compound & theory & remark & low-frequency dielectric constant \\
\hline
Si–Ca–Hf–O–N glass (30.6 at.% Si, 6.6 at.% Ca, 4.1 at.% Hf, 24.1 at.% O and 34.6 at.% N) & ML-r2SCAN & a learned potential made the glass & 9.8 \\
GeSbTeSe glass (atomic ratio Ge:Sb:Te:Se = 25:31:30:14) & ML-r2SCAN & a learned potential made the glass & 36.3 \\
La–Al–O glass (20.4 at.% La, 19.6 at.% Al and 60 at.% O) & ML-r2SCAN & a learned potential made the glass & 17.3 \\
Hf–Mg–Si–O glass (27.4 at.% Hf, 4.2 at.% Mg, 3.1 at.% Si and 65.3 at.% O) & ML-r2SCAN & a learned potential made the glass & 16.8 \\